Values estimated by a neural network for real and hypothetical materials (not first-principles results)

[ML-DFT-r2SCAN] Mg₁₂ZnGa₁₀Sn [Cmme]: free-carrier plasma frequency = 7.37 eV
[ML-DFT-r2SCAN] CaIn₄GePt₂ [P3̄c1]: free-carrier plasma frequency = 4.69 eV
[ML-DFT-r2SCAN] LiErHg₂ [Fm3̄m]: ħω_p (r²SCAN) = 5.84 eV
[ML-r²SCAN, from the Fermi surface] Ti₃SiW₃N₉ [P6̄m2]: average plasma frequency = 2.40 eV
[ML-DFT-r2SCAN] Co₃Cu [Pmm2]: free-carrier plasma frequency = 6.77 eV
[ML-DFT-r2SCAN] HfZr₂NiRh₂In₃ [Amm2]: free-carrier plasma frequency = 2.82 eV
[ML-DFT-r2SCAN] MgZn₃ [Pm3̄m]: free-carrier plasma frequency = 9.76 eV
[ML-DFT-r2SCAN] Hf5AlSn3 [P63/mcm]: free-carrier plasma frequency = 2.87 eV
[ML-r²SCAN+rVV10] Ag₃SbTe₄ [I4̄2m]: free-carrier plasma frequency = 1.04 eV
[ML-DFT-r2SCAN] YbHf₂Ni₃ [P4/mmm]: free-carrier plasma frequency = 4.10 eV
[ML-DFT-r2SCAN] Rb2Y2Au [C2/c]: free-carrier plasma frequency = 1.58 eV
[ML-DFT-r2SCAN] NiPd₄Ag [P4/mmm]: free-carrier plasma frequency = 5.96 eV
[ML-DFT-r2SCAN] Sr₂PtGa₁₀ [I4/mmm]: free-carrier plasma frequency = 4.70 eV
[ML-DFT-r2SCAN] Hg5PPt3S [Immm]: free-carrier plasma frequency = 3.55 eV
[ML-r²SCAN+rVV10] Ta₆Nb₃Te₈Se₄ [P3̄m1]: free-carrier plasma frequency = 1.50 eV
[ML-DFT-r2SCAN] Ca3TiNb3N8 [R-3m]: free-carrier plasma frequency = 2.95 eV